formula  symmetry  system  functional  remark  result
amorphous Al72Si17Hf11 oxide  -  -  ML-r2SCAN+rVV10  a learned potential made the glass  formation energy -3.23 eV/atom
Ca2Pd3Si5  P-1  -  ML-r2SCAN meta-GGA  -  plasma energy ħω_p (r2SCAN) 3.41 eV
monolayer PdS2 on NbS2  -  -  ML-r2SCAN+rVV10  -  rigid work of separation 0.31 J/m²
a-Mg61Ta8W31  -  -  ML-r2SCAN meta-GGA  a learned potential made the glass  formation energy 0.34 eV/atom
C4 Ge3 Hf2(0001) surface  P6_3/mmc  -  ML-r2SCAN meta-GGA  -  E_ads(H) from r2SCAN -0.40 eV
Ta-Al compound Ta5Al  Cmmm  (010) face  ML-r2SCAN meta-GGA  -  vacuum work function 4.70 eV
La36 O72 Se1 W5(001) surface  P-1  from the bulk band edges  ML-r2SCAN meta-GGA  -  valence band maximum below the vacuum level 5.10 eV
Ca3 Lu2 O12 Si3  Ia-3d  neutral O monovacancy (VO), O-rich  ML-r2SCAN meta-GGA  -  formation energy E_f 6.42 eV